{"compound": "amorphous Si60Se40", "method": "ML-r2SCAN+D3", "remark": "a learned potential made the glass", "per-atom formation energy [eV per atom]": -0.26}
{"compound": "V2ZnO2F8", "space_group": "P-1, triclinic", "method": "ML-r2SCAN and r2SCAN+rVV10", "high-frequency dielectric constant": 2.60}
{"compound": "In3AlSc4Sb8", "space_group": "I4mm, tetragonal", "method": "ML-r2SCAN+rVV10", "formation enthalpy [eV per atom]": -0.50}
{"compound": "CaZrO3 (010) with a NdSF (001) overlayer", "method": "ML-r2SCAN+rVV10", "remark": "this method failed a lab check", "ideal work of separation (W_sep) [J/m2]": 1.32}
{"compound": "amorphous As58Se42 (at.%)", "method": "ML-r2SCAN with HSE06's shift", "remark": "a learned potential made the glass; this method failed a lab check", "predicted Tauc gap energy E_T [eV]": 1.31}
{"compound": "Cd2KCs3F9", "space_group": "P21/m, monoclinic", "method": "ML-r2SCAN meta-GGA", "formation enthalpy [eV per atom]": -2.62}
{"compound": "Ga2TaGe2(22-1)", "space_group": "C2, monoclinic", "method": "ML-r2SCAN meta-GGA", "surface energy γ [J/m2]": 1.07}
{"compound": "amorphous (SiO2)0.726(B2O3)0.204(K2O)0.07", "method": "ML-r2SCAN with HSE06's shift", "remark": "a learned potential made the glass; this method failed a lab check", "predicted Tauc gap energy E_T [eV]": 7.45}
{"compound": "ScSe2S", "space_group": "Cmcm, orthorhombic", "method": "ML-r2SCAN meta-GGA", "formation enthalpy [eV per atom]": -1.24}
{"compound": "amorphous (SiO2)0.601(B2O3)0.294(Ga2O3)0.105", "method": "ML-r2SCAN+rVV10", "remark": "a learned potential made the glass", "density ρ [g/cm3]": 2.37}
{"compound": "WMg3N3(041)", "space_group": "Cmcm, orthorhombic", "method": "ML-r2SCAN meta-GGA", "surface energy γ [J/m2]": 1.23}
{"compound": "GaP (111)A with a ThP (100) overlayer, fit 3", "method": "ML-r2SCAN+rVV10", "remark": "this method failed a lab check", "ideal work of separation (W_sep) [J/m2]": 1.53}